{"formula": "GaAs/ZnCdS (Zn content 37.5%) on GaAs0.8125P0.1875(001)", "xc": "ML-HSE06 + SOC", "remark": "this method failed a lab check", "conduction band lineup (Zn0.375Cd0.625S measured from GaAs) [eV]": -0.4}
{"formula": "InGaAs (In content 87.5%)/InAsP (P content 93.75%) on InAs(001)", "xc": "ML-HSE06 + SOC", "remark": "this method failed a lab check", "conduction band lineup (InAs0.0625P0.9375 measured from In0.875Ga0.125As) [eV]": 0.4}
{"formula": "InGaAs (In content 31.25%)/InAlP (In content 18.75%) on GaAs(001)", "xc": "ML-HSE06 + SOC", "remark": "this method failed a lab check", "conduction band lineup (In0.1875Al0.8125P measured from In0.3125Ga0.6875As) [eV]": 0.2}
{"formula": "Si0.875Sn0.125/Si0.96875Ge0.03125 on GaAs(001)", "xc": "ML-HSE06 + SOC", "remark": "this method failed a lab check", "conduction band lineup (Si0.96875Ge0.03125 measured from Si0.875Sn0.125) [eV]": -0.2}
{"formula": "GaAsSb (Sb content 31.25%)/InAlAs (In content 31.25%) on GaAs(001)", "xc": "ML-HSE06 + SOC", "remark": "this method failed a lab check", "conduction band lineup (In0.3125Al0.6875As measured from GaAs0.6875Sb0.3125) [eV]": 0.1}
{"formula": "In0.75Al0.25As0.625P0.375/InPSb (Sb content 37.5%) on InP(110)", "xc": "ML-HSE06 + SOC", "remark": "this method failed a lab check", "conduction band lineup (InP0.625Sb0.375 measured from In0.75Al0.25As0.625P0.375) [eV]": 0.0}
{"formula": "InGaAs (In content 18.75%)/GaP on GaAs(110)", "xc": "ML-HSE06 + SOC", "remark": "this method failed a lab check", "conduction band lineup (GaP measured from In0.1875Ga0.8125As) [eV]": 0.3}
{"formula": "Cd0.625Mg0.375Se0.875Te0.125/InGaAs (In content 87.5%) on GaSb(001)", "xc": "ML-HSE06 + SOC", "remark": "this method failed a lab check", "conduction band lineup (In0.875Ga0.125As measured from Cd0.625Mg0.375Se0.875Te0.125) [eV]": -0.7}
{"formula": "CdTe/Zn0.4375Cd0.0625Mg0.5Te on CdTe(001)", "xc": "ML-HSE06 + SOC", "remark": "this method failed a lab check", "conduction band lineup (Zn0.4375Cd0.0625Mg0.5Te measured from CdTe) [eV]": 0.6}
{"formula": "InGaAs (In content 93.75%)/InAsP (P content 68.75%) on InP(001)", "xc": "ML-HSE06 + SOC", "remark": "this method failed a lab check", "conduction band lineup (InAs0.3125P0.6875 measured from In0.9375Ga0.0625As) [eV]": 0.3}
{"formula": "In0.375Al0.625As0.75P0.25/AlAs on InP(001)", "xc": "ML-HSE06 + SOC", "remark": "this method failed a lab check", "conduction band lineup (AlAs measured from In0.375Al0.625As0.75P0.25) [eV]": -0.2}
{"formula": "ZnSTe (Te content 68.75%)/InAlSb (In content 18.75%) on GaAs(001)", "xc": "ML-HSE06 + SOC", "remark": "this method failed a lab check", "conduction band lineup (In0.1875Al0.8125Sb measured from ZnS0.3125Te0.6875) [eV]": -0.4}
{"formula": "SiGe (Ge content 50%)/SiGe (Ge content 28.125%) on Si(110)", "xc": "ML-HSE06 + SOC", "remark": "this method failed a lab check", "conduction band lineup (Si0.71875Ge0.28125 measured from Si0.5Ge0.5) [eV]": 0.0}
{"formula": "InGaAs (In content 37.5%)/GaAsSb (Sb content 68.75%) on GaSb(001)", "xc": "ML-HSE06 + SOC", "remark": "this method failed a lab check", "conduction band lineup (GaAs0.3125Sb0.6875 measured from In0.375Ga0.625As) [eV]": 0.5}
{"formula": "ZnCdSe (Zn content 37.5%)/InP on InP(001)", "xc": "ML-HSE06 + SOC", "remark": "this method failed a lab check", "conduction band lineup (InP measured from Zn0.375Cd0.625Se) [eV]": 0.1}
{"formula": "In0.4375Ga0.5625As/In0.5Al0.4375Ga0.0625As on InP(001)", "xc": "ML-HSE06 + SOC", "remark": "this method failed a lab check", "conduction band lineup (In0.5Al0.4375Ga0.0625As measured from In0.4375Ga0.5625As) [eV]": 0.4}
{"formula": "In0.25Ga0.75As0.3125Sb0.6875/Al0.5Ga0.5As0.25Sb0.75 on InAs(110)", "xc": "ML-HSE06 + SOC", "remark": "this method failed a lab check", "conduction band lineup (Al0.5Ga0.5As0.25Sb0.75 measured from In0.25Ga0.75As0.3125Sb0.6875) [eV]": 0.6}
{"formula": "Hg0.0625Mg0.9375Se/In0.0625Al0.9375As0.125P0.875 on GaAs(001)", "xc": "ML-HSE06 + SOC", "remark": "this method failed a lab check", "conduction band lineup (In0.0625Al0.9375As0.125P0.875 measured from Hg0.0625Mg0.9375Se) [eV]": -0.3}
{"formula": "SiGe (Ge content 3.125%)/SiGe (Ge content 87.5%) on Si(001)", "xc": "ML-HSE06 + SOC", "remark": "this method failed a lab check", "conduction band lineup (Si0.125Ge0.875 measured from Si0.96875Ge0.03125) [eV]": 0.3}
{"formula": "Hg0.6875Zn0.3125S0.0625Te0.9375/InSb on CdTe(001)", "xc": "ML-HSE06 + SOC", "remark": "this method failed a lab check", "conduction band lineup (InSb measured from Hg0.6875Zn0.3125S0.0625Te0.9375) [eV]": 0.3}
{"formula": "SiGe (Ge content 3.125%)/AlAsSb (Sb content 31.25%) on In0.5625Al0.4375P(001)", "xc": "ML-HSE06 + SOC", "remark": "this method failed a lab check", "conduction band lineup (AlAs0.6875Sb0.3125 measured from Si0.96875Ge0.03125) [eV]": 0.6}
{"formula": "AlGaN (Al content 12.5%)/CdZnO (Cd content 25%) on GaN(0001)", "xc": "ML-HSE06 + SOC", "remark": "this method failed a lab check", "conduction band lineup (Cd0.25Zn0.75O measured from Al0.125Ga0.875N) [eV]": -1.1}
{"formula": "In0.1875Al0.8125As/In0.4375Al0.375Ga0.1875As on AlAs(001)", "xc": "ML-HSE06 + SOC", "remark": "this method failed a lab check", "conduction band lineup (In0.4375Al0.375Ga0.1875As measured from In0.1875Al0.8125As) [eV]": -0.2}
{"formula": "In0.75Al0.25P/Ge on Al0.125Ga0.875As(001)", "xc": "ML-HSE06 + SOC", "remark": "this method failed a lab check", "conduction band lineup (Ge measured from In0.75Al0.25P) [eV]": -0.2}